ML estimates for real and hypothetical materials (not calculations)

nickel bismuth telluride NiBiTe [Pca2₁, no. 29] by ML-r²SCAN → widest phonon gap 5 cm-1
GaFeCo2Sn2 [P4/nmm] by ML-r²SCAN → widest phonon gap 3 cm-1